# Predictions of a model fitted to DFT for possibly hypothetical materials

Na3Al2As3 (space group Cmcm)
functional: ML-r2SCAN
summed IR intensity ΣI_IR: 2269 km/mol

Co3Cu9Sb2P3 (space group P-62m)
functional: ML-r2SCAN
αs (opaque sample): 43 %

orthorhombic Au2Ba5Ca6Ga12 (space group Pmm2, orthorhombic)
functional: ML-r2SCAN
interband ε2 at 3 eV: 11

amorphous Si44Al56
functional: ML-r²SCAN+rVV10
remark: a learned potential made the glass
average CN: 9